# Values estimated by a neural network

Within ML-r2SCAN+rVV10, I41md NbP(101) on F-43m GaN(111)A (remark: this method failed a lab check) is found to have a work of separation of 3.4 J/m².

fcc Pd(100) on orthorhombic CsO(010), fit 4 was studied in ML-r2SCAN+rVV10 (remark: this method failed a lab check), where its work of separation equals 0.9 J/m².

cubic Laves phase PrPt2(110) on α-NdB3O6(10-1) was studied in ML-r2SCAN+rVV10 (remark: this method failed a lab check), where its work of separation equals 1.1 J/m².

fcc Pb(110) on zircon-type YVO4(110) was studied in ML-r2SCAN+rVV10 (remark: this method failed a lab check), where its work of separation equals 0.4 J/m².

Within ML-r2SCAN+rVV10, Fm-3m Ar(111) on Fm-3m Al(111) (remark: this method failed a lab check) is found to have a work of separation of 0.2 J/m².

Within ML-r2SCAN+rVV10, P-1 In4Sn3O12(01-1) on Fm-3m MgO(100) (remark: this method failed a lab check) is found to have a work of separation of 1.2 J/m².

Within ML-r2SCAN+rVV10, monoclinic Ni3Sn4(100) on tetragonal KN3(112) (remark: this method failed a lab check) is found to have a work of separation of 0.7 J/m².

cubic ZrN(100) on hexagonal K3As(0001) was studied in ML-r2SCAN+rVV10 (remark: this method failed a lab check), where its work of separation equals 0.4 J/m².

Within ML-r2SCAN+rVV10, hexagonal Pr(0001) on tetragonal Bi2O2Te(103) (remark: this method failed a lab check) is found to have a work of separation of 2.6 J/m².

Within ML-r2SCAN+rVV10, scheelite CaWO4(001) on monoclinic BiO2(100) (remark: this method failed a lab check) is found to have a work of separation of 0.5 J/m².

tetragonal NbTe4(100) on cubic SrTe(100) was studied in ML-r2SCAN+rVV10 (remark: this method failed a lab check), where its work of separation equals 0.3 J/m².

Within ML-r2SCAN+rVV10, tetragonal InBi(001) on tetragonal CdZnTe2(001) [zincblende (100)] (remark: this method failed a lab check) is found to have a work of separation of 0.3 J/m².

Within ML-r2SCAN+rVV10, rutile CoF2(110) on cubic CaO(100) (remark: this method failed a lab check) is found to have a work of separation of 0.7 J/m².

Within ML-r2SCAN+rVV10, tetragonal Bi2O2Se(103) on trigonal GeO2(10-11) (remark: this method failed a lab check) is found to have a work of separation of 1.4 J/m².

tetragonal InGaSb2(001) [zincblende (100)] on vacancy-ordered double perovskite Cs2ZrCl6(111) was studied in ML-r2SCAN+rVV10 (remark: this method failed a lab check), where its work of separation equals 0.2 J/m².

P6/mmm TiB2(10-12) on Fd-3m Ti2C(100) was studied in ML-r2SCAN+rVV10 (remark: this method failed a lab check), where its work of separation equals 5.1 J/m².

Within ML-r2SCAN+rVV10, pyrite CoS2(100) on tetragonal ZnGeP2(110) (remark: this method failed a lab check) is found to have a work of separation of 0.8 J/m².

orthorhombic Te2SO7(010) on SiO2(101) [P41212] was studied in ML-r2SCAN+rVV10 (remark: this method failed a lab check), where its work of separation equals 1.2 J/m².

Within ML-r2SCAN+rVV10, pyrite-type RuSe2(100) on cubic Ge(111), fit 3 (remark: this method failed a lab check) is found to have a work of separation of 1.6 J/m².

Within ML-r2SCAN+rVV10, I4/mmm SrGa4(101) on I-42m Cu2ZnSiTe4(103), fit 3 (remark: this method failed a lab check) is found to have a work of separation of 1.3 J/m².

cubic Sc3InN(111) on orthorhombic NiSi(001) was studied in ML-r2SCAN+rVV10 (remark: this method failed a lab check), where its work of separation equals 3.5 J/m².

orthorhombic Ag2SO4(011) on hexagonal MoTe2(0001) was studied in ML-r2SCAN+rVV10 (remark: this method failed a lab check), where its work of separation equals 0.5 J/m².

cubic NiMnSb(111) on cubic Ge(100) was studied in ML-r2SCAN+rVV10 (remark: this method failed a lab check), where its work of separation equals 2.4 J/m².

zinc-blende ZnTe(110) on orthorhombic RuAs2(010) was studied in ML-r2SCAN+rVV10 (remark: this method failed a lab check), where its work of separation equals 0.8 J/m².